ML estimates for known or invented materials

1. L21 Cu₂ZrIn: ML-DFT (PBEsol) enthalpy of formation -0.29 eV per atom
2. HfTa₂MoC₃ in P3m1, #156: ML-r2SCAN meta-GGA enthalpy of formation -0.68 eV per atom
3. BaTiV₂O₈ in P3̄m1, #164: ML-r2SCAN meta-GGA enthalpy of formation -2.98 eV per atom
4. W₃Bi₂Sb in Immm, #71: ML-r²SCAN+rVV10 enthalpy of formation 0.25 eV per atom
5. ScGa₃ in P3̄1m, #162: ML-r2SCAN meta-GGA enthalpy of formation -0.46 eV per atom
6. Y4V3CrBiTe4Se4 in C2/m: ML-r²SCAN+rVV10 enthalpy of formation -1.33 eV per atom
7. ordered Cs₃As₀.₅P₀.₅ in P6̄m2, #187: ML-r²SCAN+rVV10 enthalpy of formation -0.42 eV per atom
8. Ti₂Al₉V₆Mo₃W₁₀ in P4/mmm, #123: ML-r2SCAN meta-GGA enthalpy of formation -0.20 eV per atom
9. Ba₂NpLaN₄ in P2/m, #10: ML-r2SCAN meta-GGA enthalpy of formation -1.24 eV per atom
10. In₈Sn₇GeBi₇Sb₈P in I4mm, #107: ML-r²SCAN+rVV10 enthalpy of formation 0.00 eV per atom
11. ZnAlMoO4 in R3m: ML-r2SCAN meta-GGA enthalpy of formation -2.32 eV per atom
12. CsGa(NH₂)₄ in P4/n, #85: ML-r²SCAN+rVV10 enthalpy of formation -0.47 eV per atom